Surrogate-model predictions for known or invented materials (not simulated directly):

Within ML-r2SCAN+rVV10, MoNi3As3 (Pnma, #62) is found to have an ω_p of 2.75 eV.